Surrogate-model predictions

Formula & System & Functional & Result \\
\hline
monoclinic HfO2 & complex of Ca at a Hf site and substitutional Ca on the Hf sublattice & estimated HSE06 & energy gain upon Ca_Hf(0) + Ca_Hf(0) + h⁺ → Ca_Hf–Ca_Hf(+1) 0.81 eV \\
3C-SiC & S_C-Sb_C pair & ML-estimated HSE06 & binding energy in the neutral charge state -0.6 eV \\